Estimates, from a fitted model

For each compound: ML-estimated atomic volume [Å³ per atom]; ML-estimated microhardness [HV]
CaB2Cl8 25.8, 115
LuAsS4 23.2, 241
K2HgS2 30.3, 75
K3SmP2O8 14.70, 328
Tl2SI6 37.9, 60
GdHg0.8Se0.2 25.7, 175
CsH2SeNO3 15.96, 114
Ba3MgNb2S9 [No. 194] 23.8, 323
Ce2Ga2Tc2Ag2O15 13.76, 558
CsRbNiS4N4 23.6, 164
Ni0.23Ba0.77TiO3 12.69, 755
NbBi3O7 14.65, 396
SVNaO6 12.56, 357
SrMgNi0.49Cs0.51H4 14.71, 374
Mg3In3Cu3Sb3Au4 19.83, 299
NbSeBr 23.2, 308